zircon-type yttrium phosphate (100)/cadmium (0001) interface by ML-r2SCAN+rVV10 with HSE06 band edges → n-type barrier height 3.2 eV
rock salt-type lithium chloride (001)/vanadium (110) interface by ML-r2SCAN+rVV10 with HSE06 band edges → n-type barrier height 2.8 eV
TiO2-terminated cubic perovskite-type barium titanate (001)/palladium (001) interface by ML-r2SCAN+rVV10 with HSE06 band edges → n-type barrier height 0.5 eV
B-type pentoxide-type niobium pentoxide (111)/Pt₃Sn (111) interface by ML-r2SCAN+rVV10 with HSE06 band edges → n-type barrier height 0.9 eV
silicon nitride (10−10) (α-silicon nitride type)/palladium (111) interface by ML-r2SCAN+rVV10 with HSE06 band edges → n-type barrier height 4.4 eV
titanium dioxide (001) (brookite type)/ruthenium (0001) interface by ML-r2SCAN+rVV10 with HSE06 band edges → n-type barrier height 0.8 eV
pseudobrookite-type tantalum(V) nitride (110)/lead (111) interface by ML-r2SCAN+rVV10 with HSE06 band edges → n-type barrier height 0.3 eV
X1 oxyorthosilicate-type lanthanum oxyorthosilicate (100)/potassium (110) interface by ML-r2SCAN+rVV10 with HSE06 band edges → n-type barrier height 1.5 eV
cubic perovskite-type potassium tantalate (110)/rhenium (0001) interface by ML-r2SCAN+rVV10 with HSE06 band edges → n-type barrier height -0.2 eV
K-terminated cubic perovskite-type potassium magnesium fluoride (001)/zinc (0001) interface by ML-r2SCAN+rVV10 with HSE06 band edges → n-type barrier height 4.9 eV
B-type pentoxide-type niobium pentoxide (110)/CuZn (110) interface by ML-r2SCAN+rVV10 with HSE06 band edges → n-type barrier height 0.9 eV
Pt(111) on Y2O3(110) (bixbyite structure) by ML-r2SCAN+rVV10 with HSE06 band edges → n-type barrier height 3.1 eV
wurtzite-type beryllium oxide (10−10)/antimony (0001) interface by ML-r2SCAN+rVV10 with HSE06 band edges → n-type barrier height 5.5 eV
olivine-type beryllium aluminate (100)/platinum (001) interface by ML-r2SCAN+rVV10 with HSE06 band edges → n-type barrier height 5.7 eV
hafnium oxide (111) (baddeleyite type)/cobalt (0001) interface by ML-r2SCAN+rVV10 with HSE06 band edges → n-type barrier height 1.9 eV
Ag(001) on AlN(10−10) (wurtzite structure) by ML-r2SCAN+rVV10 with HSE06 band edges → n-type barrier height 3.1 eV
Cd(0001) on HfO2(110) (polar orthorhombic hafnia structure) by ML-r2SCAN+rVV10 with HSE06 band edges → n-type barrier height 2.5 eV
rhombohedral perovskite-type lanthanum aluminate (11−20)/bismuth (0001) interface by ML-r2SCAN+rVV10 with HSE06 band edges → n-type barrier height 1.8 eV
carbon (110) (diamond type)/iridium (001) interface by ML-r2SCAN+rVV10 with HSE06 band edges → n-type barrier height 4.1 eV
BaO-terminated cubic perovskite-type barium stannate (001)/cobalt (0001) interface by ML-r2SCAN+rVV10 with HSE06 band edges → n-type barrier height -0.4 eV
rock salt-type sodium fluoride (001)/nickel (001) interface by ML-r2SCAN+rVV10 with HSE06 band edges → n-type barrier height 3.7 eV
boron nitride (0001) (layered boron nitride type)/nickel (001) interface by ML-r2SCAN+rVV10 with HSE06 band edges → n-type barrier height 2.8 eV
orthorhombic perovskite-type sodium tantalate (120)/indium (101) interface by ML-r2SCAN+rVV10 with HSE06 band edges → n-type barrier height -0.1 eV
germanium dioxide (110) (rutile type)/tungsten (110) interface by ML-r2SCAN+rVV10 with HSE06 band edges → n-type barrier height 0.8 eV